Estimated by a model fitted to DFT

delafossite PtCoO₂(0001)/InSe(0001) (P6₃/mmc)
functional: surrogate r2SCAN+rVV10
remark: this method failed a lab check: work of separation
interfacial work of separation: 1.7 J/m²

cubic VN(100)/pyrochlore Bi₂Ir₂O₇(100)
functional: surrogate r2SCAN+rVV10
interfacial work of separation: 1.4 J/m²

P63/mmc Pm(0001) on I4/mmm MoSi2(001)
functional: surrogate r2SCAN+rVV10
interfacial work of separation: 3.5 J/m²

PbFCl-type LaSF(001)/rhombohedral Al₂O₃(0001)
functional: surrogate r2SCAN+rVV10
interfacial work of separation: 1.1 J/m²

Pm-3n V3Sn(100) on P63/mmc MnSb(10-10)
functional: surrogate r2SCAN+rVV10
interfacial work of separation: 2.7 J/m²

Immm Ti3B4(001) on Pnma PtSi(011)
functional: surrogate r2SCAN+rVV10
interfacial work of separation: 3.3 J/m²

P-4m2 HgCdTe2(001) [zincblende (100)] on P4/nmm PrOI(001)
functional: surrogate r2SCAN+rVV10
interfacial work of separation: 0.2 J/m²

hexagonal InGaO₃(101̄0)/cubic ZnSe(110)
functional: surrogate r2SCAN+rVV10
interfacial work of separation: 0.6 J/m²

Cmcm Nb2B3(111) on I4/mmm MoSi2(110)
functional: surrogate r2SCAN+rVV10
interfacial work of separation: 3.4 J/m²

tetragonal BiOI(001)/rhombohedral NaErS₂(101̄4)
functional: surrogate r2SCAN+rVV10
interfacial work of separation: 0.3 J/m²

trigonal TiTe₂(0001)/cubic MgSe(100)
functional: surrogate r2SCAN+rVV10
remark: this method failed a lab check: work of separation
interfacial work of separation: 0.3 J/m²

cubic C(110)/orthorhombic InOF(101)
functional: surrogate r2SCAN+rVV10
interfacial work of separation: 1.9 J/m²